Surrogate-model predictions for known or invented materials.

compound; space group; system; functional; remark; result
ScHf6Zr3Ga12; No. 10; (10-2) face; ML-LDA; -; surface energy 1.82 J/m²
amorphous B60Ti25Si11Ge4 oxide; -; -; ML-r2SCAN+rVV10; a learned potential made the glass; formation energy -2.72 eV/atom